crystal, space group, case, method, remark, result
Cu(111) on top of Cu2MgSiS4(010), -, -, ML-r²SCAN+rVV10 with HSE06 band edges, this method failed a lab check, n-type Schottky barrier 1.57 eV
a-SiO2/a-HfO2 (oxide layer: 50% Al + 50% Ba), -, -, ML-DFT-r2SCAN, a learned potential made the glass; this method failed a lab check; the HfO2 is largely crystalline, threshold voltage shift -0.737 V
C14H10MgO6, "P2/c, No. 13", -, ML-r²SCAN+rVV10, -, electron band mass 5.4 mₑ
PuGe2, "Fd-3m, No. 227", "Ge–Pu exchange defect, charge: 0", ML-DFT-r2SCAN, -, swap energy ΔE_swap for two nearby atoms 3.17 eV
BaZrO3(100) on Li3PO4(100), -, -, ML-r²SCAN+rVV10, this method failed a lab check, work per unit area to separate the interface into two free surfaces 1.31 J m-2
La15Mg4In, "P4/mmm, No. 123", -, ML-DFT-r2SCAN, -, elastic shear modulus 18.1 GPa
SrCuGe4O10, "P-1, No. 2", -, ML-DFT-r2SCAN, -, effective hole mass 16.8 mₑ
La3ZrCu (11-20), "P3m1, No. 156", -, ML-DFT-r2SCAN, -, vacuum work function 2.99 eV
YC2 on top of Ga2AsSb(001), -, -, ML-r²SCAN with HSE06 band edges, this method failed a lab check, n-type Schottky barrier -0.07 eV
Be3Ni, "Pm-3n, No. 223", "migration of the beryllium vacancy, path: the easiest", ML-r²SCAN on a learned potential's paths, -, migration energy barrier 0.48 eV
Ca3NiZn2, Pnma, (001) surface, ML-DFT-r2SCAN, -, surface energy per unit area 0.62 J m-2
LaOTe, "Cmce, No. 64", -, ML-HSE06+D3, -, estimated energy band gap 0.71 eV
a-In0.57Ge0.43O1.715, -, -, ML-r²SCAN+rVV10, a learned potential made the glass, Young's modulus 94 GPa
Au2MnGe, "Fm-3m, No. 225", "neutral germanium monovacancy, Ge-rich growth conditions", ML-DFT-r2SCAN, -, defect formation energy -0.05 eV
Sc2SiSe, "Cmcm, No. 63", "neutral selenium monovacancy, Se-rich growth conditions", ML-r²SCAN+rVV10, -, defect formation energy 4.44 eV
Tm2PdO5, "C2/c, No. 15", -, ML-DFT-r2SCAN, -, total (electronic + ionic) dielectric constant 16.5